All values below are estimates from a machine-learned model of what the named method would give, not calculations or measurements. Some random noise has been added.

ML-predicted r2SCAN predicts the segregation energy (energy change on moving the dopant from inside the semiconductor to its most stable interface site) for As at a site normally held by Si at the buried interface of amorphous ScTaO4-covered SiGe(001) (remark: an idealized interface; a learned potential made the glass) to be -0.4 eV.
As for an extra W atom between lattice sites located at the Ge(001)/CoSi2 (fluorite type) boundary (remark: an idealized interface), the interfacial segregation energy with ML-predicted r2SCAN comes out at -4.6 eV.
If ML-predicted r2SCAN is used for Zn occupying one Si site in the interfacial region of ZrNi2Si2/Si(001) (remark: an idealized interface), the resulting interface segregation energy is about -1.6 eV.
The predicted energy of segregation (dopant at the optimal interface site minus dopant in the semiconductor) for the O interstitial at the Si(111) face beneath a layer of Ta2AlC (remark: an idealized interface), using ML-predicted r2SCAN, is 0.1 eV.
The value we adopt for the ML-predicted r2SCAN dopant segregation energy of substitutional Sn at the interface of YGa6 on Si(111) (remark: an idealized interface) is -0.7 eV.
The ML-predicted r2SCAN number for the dopant segregation energy (positive if the dopant prefers the semiconductor interior to every interface site) of the Pd_i defect at the interface of Si(110) with an overlayer of Er (remark: an idealized interface) is -2.06 eV.
ML-predicted r2SCAN puts the segregation energy (dopant energy at the best interface site minus that inside the semiconductor) for Sn substituting for Si placed at the Tl (hcp)-on-SiGe(001) interface (remark: an idealized interface) at -0.2 eV.
The interfacial segregation energy that ML-predicted r2SCAN assigns to Sn at a site normally held by Ge at the interface of Ge(111) with an overlayer of NiGe (remark: an idealized interface) is -0.4 eV.
The value we adopt for the ML-predicted r2SCAN minimum segregation energy (interface minus semiconductor interior, at the most favourable site) of Pd2Ge on Si(111) with one Zn atom in an interstitial position at the interface (remark: an idealized interface) is about -2.37 eV.
With ML-predicted r2SCAN, the segregation energy for Sn on a host lattice site in the interfacial region of RuO2/Si(110) (remark: an idealized interface) is -0.6 eV.
Within ML-predicted r2SCAN, the minimum segregation energy (interface minus semiconductor interior, at the most favourable site) for Hf at an interstitial site at the plane of contact between HfRh (relaxed from COD 1522742) and Si(001) (remark: an idealized interface) comes to -3.5 eV.
ML-predicted r2SCAN predicts the best-site segregation energy for an interstitial S atom placed at the V3Rh (relaxed from COD 1538188)-on-Ge(111) interface (remark: an idealized interface) to be -2.4 eV.
In the case of Te substituting for Si at the SiGe(001) face beneath a layer of NiGa (remark: an idealized interface), the minimum segregation energy (interface minus semiconductor interior, at the most favourable site) from ML-predicted r2SCAN is about -1.9 eV.
The segregation energy (best interface site versus semiconductor bulk, negative values favour pile-up) that ML-predicted r2SCAN assigns to an interstitial Ag atom at the boundary between Si(111) and a film of WGe2 (remark: an idealized interface) is -1.5 eV.
The segregation energy (minimum dopant energy over interface sites minus its energy within the semiconductor) for the Zr5Ge3/Ge(111) interface with the Mn_i defect (remark: an idealized interface), according to ML-predicted r2SCAN, is about -3.3 eV.
